Surrogate-model predictions

ML-predicted r²SCAN+rVV10 run on Ni3Sn4(001) (C2/m)/Au(100) (Fm-3m) finished: work of separation = 2.36 J/m2
ML-predicted r²SCAN+rVV10 run on P213 PtAl(100) on Pnma BaCl2(100) (remark: this method failed a lab check: work of separation) finished: work of separation = 0.63 J/m2
ML-predicted r²SCAN+rVV10 run on InTe(111) (Fm-3m)/LaMg3(110) (Fm-3m) finished: work of separation = 1.51 J/m2
ML-predicted r²SCAN+rVV10 run on Pt2Ge(10-11) (P-62m)/Au(100) (Fm-3m) finished: work of separation = 2.45 J/m2
ML-predicted r²SCAN+rVV10 run on ZnS(110) (F-43m)/Na2Te(110) (Fm-3m) finished: work of separation = 0.66 J/m2
ML-predicted r²SCAN+rVV10 run on TbHg(110) (Pm-3m)/Bi4Si3O12(110) (I-43d) (remark: this method failed a lab check: work of separation) finished: work of separation = 2.58 J/m2
ML-predicted r²SCAN+rVV10 run on P6/mmm LaZn5(0001) on C2/c Ta2O5(100) (remark: this method failed a lab check: work of separation) finished: work of separation = 1.36 J/m2
ML-predicted r²SCAN+rVV10 run on Gd2BiO2(001) (I4/mmm)/NiSi2(110) (Fm-3m) finished: work of separation = 2.34 J/m2
ML-predicted r²SCAN+rVV10 run on Pm-3m Ni3Si(100) on P21/m TaS3(10-2) finished: work of separation = 2.41 J/m2
ML-predicted r²SCAN+rVV10 run on Im-3m Na(110) on Pbcn V2C(110) finished: work of separation = 1.18 J/m2
ML-predicted r²SCAN+rVV10 run on NbIr(101) (P4/mmm)/BaMg2Bi2(10-11) (P-3m1) (remark: this method failed a lab check: work of separation) finished: work of separation = 1.68 J/m2
ML-predicted r²SCAN+rVV10 run on PdS2(001) (Pbca)/BeTe(110) (F-43m) finished: work of separation = 0.24 J/m2
ML-predicted r²SCAN+rVV10 run on NbO(110) (Pm-3m)/SiO2(01-11) (P3221) (remark: this method failed a lab check: work of separation) finished: work of separation = 1.79 J/m2
ML-predicted r²SCAN+rVV10 run on LaCd(100) (Pm-3m)/Ni3Sn4(100) (C2/m) finished: work of separation = 2.82 J/m2
ML-predicted r²SCAN+rVV10 run on TaB2(10-11) (P6/mmm)/TiTc(111) (Pm-3m) finished: work of separation = 4.22 J/m2
ML-predicted r²SCAN+rVV10 run on AuSn(10-10) (P63/mmc)/TiSe(10-10) (P63/mmc) finished: work of separation = 0.81 J/m2